Q: What does ML-r2SCAN give for V8Mo2Rh (C2/m)?
A: The cohesive energy is 5.10 eV/atom.

Task: estimate the ML-HSE06 result for an indium atom occupying a cadmium lattice site (InCd) in CdAsF7 (P-1) (remark: further charges may be stable).
Answer: transition level below conduction band (+1/0) 1.22 eV